Estimated by a model fitted to DFT

Crystal	Functional	Remark	Result
Bi$_{2}$OS$_{2}$(001)/Ca$_{3}$WO$_{6}$(001)	estimated r2SCAN+rVV10	-	work of separation (WoS) 1.05 J m⁻²
Pd(100)/PtCoO$_{2}$(01-12)	estimated r2SCAN+rVV10	-	work of separation (WoS) 2.46 J m⁻²
P6/mmm ScB2(10-11) on P63/mmc Hf(0001)	estimated r2SCAN+rVV10	-	work of separation (WoS) 3.81 J m⁻²
F-43m SiC(111)B on Fm-3m Cs2GeF6(111)	estimated r2SCAN+rVV10	-	work of separation (WoS) 0.81 J m⁻²
SrSnO$_{3}$(001)/Co$_{3}$O$_{4}$(110)	estimated r2SCAN+rVV10	-	work of separation (WoS) 2.61 J m⁻²
CoSi$_{2}$(110)/Ru$_{2}$Si(100)	estimated r2SCAN+rVV10	-	work of separation (WoS) 4.5 J m⁻²
Mo$_{2}$GaC(0001)/SrMg$_{2}$As$_{2}$(0001)	estimated r2SCAN+rVV10	this method failed a lab check: work of separation	work of separation (WoS) 2.1 J m⁻²
P4/mmm TiAl(101) on P63/m Nb3S4(10-10)	estimated r2SCAN+rVV10	-	work of separation (WoS) 2.14 J m⁻²
WN(0001)/CuInTe$_{2}$(110)	estimated r2SCAN+rVV10	this method failed a lab check: work of separation	work of separation (WoS) 2.26 J m⁻²
W$_{5}$Si$_{3}$(100)/CdUO$_{4}$(010)	estimated r2SCAN+rVV10	this method failed a lab check: work of separation	work of separation (WoS) 1.79 J m⁻²
PtTe(0001)/InGaAs$_{2}$(100) [zincblende (110)]	estimated r2SCAN+rVV10	this method failed a lab check: work of separation	work of separation (WoS) 0.41 J m⁻²
LaTe(100)/Ta$_{5}$B$_{6}$(010)	estimated r2SCAN+rVV10	-	work of separation (WoS) 2.43 J m⁻²
IrGe$_{4}$(10-10)/KMgF$_{3}$(100)	estimated r2SCAN+rVV10	this method failed a lab check: work of separation	work of separation (WoS) 0.34 J m⁻²
Pd(111) on BN(110) (zinc blende structure)	estimated r2SCAN+rVV10	this method failed its lab check	interfacial cleavage energy 1.79 J m⁻²
ScTaO$_{4}$(010)/AlGaN$_{2}$(010) [wurtzite (10-10)]	estimated r2SCAN+rVV10	-	work of separation (WoS) 2.03 J m⁻²
ZrGe$_{2}$(001)/Nb(100)	estimated r2SCAN+rVV10	-	work of separation (WoS) 3.49 J m⁻²
Cu$_{15}$Si$_{4}$(110)/MnAl(201)	estimated r2SCAN+rVV10	-	work of separation (WoS) 3.34 J m⁻²
TaNi$_{2}$(001)/TiW(100) [bcc (100)]	estimated r2SCAN+rVV10	-	work of separation (WoS) 5.41 J m⁻²
GdTaO$_{4}$(010)/Cu$_{2}$HgSiSe$_{4}$(010)	estimated r2SCAN+rVV10	-	work of separation (WoS) 0.28 J m⁻²
Ta$_{2}$N(0001)/PtS$_{2}$(0001)	estimated r2SCAN+rVV10	this method failed a lab check: work of separation	work of separation (WoS) 3.04 J m⁻²
AlB2-type YSi$_{2}$(10-11)/LaRh(010)	estimated r2SCAN+rVV10	-	work of separation (WoS) 1.67 J m⁻²
TiGa$_{3}$(101)/Cu$_{2}$HgSiS$_{4}$(010)	estimated r2SCAN+rVV10	this method failed a lab check: work of separation	work of separation (WoS) 1.1 J m⁻²
Fe$_{2}$B(101)/Ca$_{2}$SnO$_{4}$(010)	estimated r2SCAN+rVV10	this method failed a lab check: work of separation	work of separation (WoS) 2.18 J m⁻²
Ru$_{5}$Si$_{3}$(100)/TiAl$_{3}$(101)	estimated r2SCAN+rVV10	-	work of separation (WoS) 5.34 J m⁻²